Machine-learning estimates, not calculations

Compound, Theory, Work of separation [J/m²]
Fm-3m PbSe(111) on C2/c MgGeO3(11-1), surrogate r2SCAN+rVV10, 0.96
hexagonal MoSe2(0001) grown on perovskite CaSnO3(001), surrogate r2SCAN+rVV10, 0.4
cubic VN(100) grown on hexagonal V2AlC(0001), surrogate r2SCAN+rVV10, 4.11
orthorhombic BaZnF4(010) grown on orthorhombic BaSiO3(001), surrogate r2SCAN+rVV10, 0.57